Estimated by a model fitted to DFT

We ran ML-estimated r2SCAN+rVV10 on a film of hexagonal V₂AlC(0001) on C15 PrMg₂(111) and found that its work of separation is 2.84 J/m².
We ran ML-estimated r2SCAN+rVV10 on P63/mmc Ru(0001) on Fm-3m Co2MnAl(111) and found that its work of separation is 4.98 J/m².
We ran ML-estimated r2SCAN+rVV10 on a film of orthorhombic HfSi(210) on trigonal Ti₂O(011̄1) and found that its work of separation is 2.71 J/m².
When Ce(001) on MgCO3(10−14) (calcite structure) is calculated with ML-estimated r2SCAN+rVV10 (remark: this method failed a lab check: a work of adhesion's change between two substrates), the work of separation is 0.64 J/m².
We ran ML-estimated r2SCAN+rVV10 on Cmcm Al2TiO5(010) on P3221 SiO2(01-11) and found that its work of separation is 1.72 J/m².
When a film of hexagonal NbSi₂(0001) on rhombohedral InSe(0001) is calculated with ML-estimated r2SCAN+rVV10 (remark: this method failed a lab check: work of separation), the work of separation is 0.74 J/m².
We ran ML-estimated r2SCAN+rVV10 on Ru(0001) on Ti2N(111) (anti-rutile structure) (remark: this method has passed no lab check, and failed one on pairs that react) and found that its work of separation is 4.02 J/m².
We ran ML-estimated r2SCAN+rVV10 on Fm-3m Al(100) on Cmcm NbB(111) and found that its work of separation is 3.63 J/m².
We ran ML-estimated r2SCAN+rVV10 on a film of orthorhombic InI(010) on hexagonal BaNiO₃(112̄0) and found that its work of separation is 0.76 J/m².
We ran ML-estimated r2SCAN+rVV10 on Pd(001)/rock salt-type NaCl(110) (remark: this method failed a lab check: a work of adhesion's change between two substrates) and found that its work of separation is 0.74 J/m².
When a film of hexagonal Zr₅Al₃C(101̄0) on face-centered cubic Ni(110) is calculated with ML-estimated r2SCAN+rVV10, the work of separation is 4.23 J/m².
We ran ML-estimated r2SCAN+rVV10 on a film of tetragonal Ti₃Ge(110) on cubic PdCu₃(110) and found that its work of separation is 3.58 J/m².